Surrogate-model predictions

formula	functional	remark	work of separation [J/m²]
film of cubic K₂O(111) on chalcopyrite-type CuPN₂(100)	surrogate r2SCAN+rVV10	-	1.56
P63/mmc Zn(10-10) on R-3m CuInO2(01-12)	surrogate r2SCAN+rVV10	this method failed a lab check: work of separation	0.95
film of orthorhombic LaGaO₃(100) on cubic TlBr(110)	surrogate r2SCAN+rVV10	-	0.7
film of tetragonal CuGaSe₂(101) on cubic CuI(110)	surrogate r2SCAN+rVV10	-	0.48
film of NaCl-type NdTe(100) on cubic TaC(100)	surrogate r2SCAN+rVV10	-	1.3
film of fcc Cu(100) on tetragonal Th₂N₂Te(103)	surrogate r2SCAN+rVV10	this method failed a lab check: work of separation	1.62
film of TaN(112̄0) [P6̄2m] on tetragonal GeO₂(100)	surrogate r2SCAN+rVV10	this method failed a lab check: work of separation	1.82
Pm-3m LuMg(111) on Fm-3m TaN(100)	surrogate r2SCAN+rVV10	-	2.4
film of cubic La(100) on monoclinic HfO₂(101̄)	surrogate r2SCAN+rVV10	this method failed a lab check: work of separation	1.72
film of α-V₃S(101) on monoclinic CoGe(100)	surrogate r2SCAN+rVV10	-	3.3
Mg(0001) deposited on Al₂O₃(011̄2) (corundum structure)	surrogate r2SCAN+rVV10	this method failed a lab check: a work of adhesion's change between two substrates	0.91
film of cubic LaMg(110) on cubic ScAl₃(100)	surrogate r2SCAN+rVV10	-	2.28